Machine-learning estimates (not simulated directly):

- Si0.56Ba0.31Al0.13OxNy glass (N/(N+O) = 0.66): ML-r2SCAN meta-GGA (remark: a learned potential made the glass) ε(0) 11.5
- Zr0.57La0.25Hf0.13Si0.05O1.875 glass: ML-r2SCAN meta-GGA (remark: a learned potential made the glass) ε(0) 22.7